ML estimates for materials that may not exist (not simulated directly):

[ML-r²SCAN and HSE06] Na7CaMgGe2PO12 in P-1: ε_∞ = 2.63
[ML-HSE06 + spin-orbit coupling] Al0.5Ga0.5As0.125P0.875/GaAs0.5P0.5 on GaAs(001) (remark: this method failed a lab check): valence band step from GaAs0.5P0.5 to Al0.5Ga0.5As0.125P0.875 = -0.40 eV
[ML-HSEsol] Ca7Zn24AlPS31 in Cm: predicted bandgap energy = 2.86 eV
[ML-HSE06] B3 CaS, Ca_i defect (remark: further charges may be stable): transition level ε(+/0) measured from the VBM = 4.08 eV
[ML-r2SCAN] Sr7Mg8Be3Si7O32 in P-42c: r2SCAN-calculated ε_inf = 2.76
[ML-r²SCAN+rVV10] BeAlPS in P-1: formation energy from the elements = -0.88 eV per atom
[ML-r²SCAN with HSE06's shift] a-PBiGaOx (P:Bi:Ga = 65:26:9) (remark: a learned potential made the glass; this method failed a lab check): predicted Tauc bandgap E_g = 5.01 eV
[ML-r2SCAN] Y3AgGeS7 in P6_3, (10-11)-oriented surface: ionization energy = 5.60 eV
[ML-r²SCAN+U] Sr2MnTaO6 in I4/mmm: predicted bandgap energy = 0.97 eV
[ML-HSE06 + spin-orbit coupling] MgS/GaAs1−xPx (x = 0.75) heterojunction, pseudomorphic on InP(001) (remark: this method failed a lab check): conduction band step from MgS to GaAs0.25P0.75 = -0.75 eV
[ML-r²SCAN+rVV10] ordered Hf0.5Zr0.5NF in R-3m: B_0 = 154 GPa
[ML-r²SCAN+rVV10] Hg2OS in P-4m2, v_O⁰ defect, O-rich: formation energy = 1.09 eV
[ML-r²SCAN+rVV10] 2L-NbCrSe5 (remark: this method failed a lab check): work of separation = 0.411 J m⁻²
[ML-r²SCAN+rVV10 with HSE06 band edges] Pm-3m NdZn(100) on Fm-3m SrS(100) (remark: this method failed a lab check; 4f levels left out): E_c − E_F at the interface = 0.45 eV
[ML-r²SCAN+rVV10] a-Ge–Sb–Te (46 at.% Ge, 21 at.% Sb and 33 at.% Te) (remark: a learned potential made the glass): formation energy = 0.10 eV per atom
[ML-r2SCAN] a-Ge–Sb–Se–S (9 at.% Ge, 22 at.% Sb, 8 at.% Se and 61 at.% S) (remark: a learned potential made the glass): static dielectric constant ε_0 = 13.0